Estimated by a model fitted to DFT

At the ML-estimated HSE06 level, a calcium–tellurium defect pair (CaHf–TeO) in HfO$_2$ (Pca2$_1$, no. 29) shows a binding energy E$_b$ for Ca$_\text{Hf}^{0}$ + Te$_\text{O}^{+4}$ -> (Ca$_\text{Hf}$–Te$_\text{O}$)$^{+4}$ (positive means attraction) of 3.06 eV.
According to estimated HSE06, a calcium–niobium defect pair (CaGa–NbGa) in wurtzite GaN (remark: shallow levels aren't counted) has a (0/+1) level relative to the valence band maximum of 2.61 eV.
According to ML-predicted HSE06, a germanium-for-silicon substitution adjacent to the vanadium interstitial in alpha-quartz O$_2$Si has a binding energy E$_b$ for E$_F$ at midgap (positive means attraction) of 0.43 eV.
At the surrogate HSE06 level, an yttrium–lithium defect pair (Y$_\text{Al}$–Li$_\text{i}$) in alpha-Al$_2$O$_3$ (R$\bar{3}$c, no. 167) shows a binding energy E$_b$ for Y$_\text{Al}^{0}$ + Li$_\text{i}^{-1}$ -> (Y$_\text{Al}$–Li$_\text{i}$)$^{-1}$ (positive means attraction) of 0.96 eV.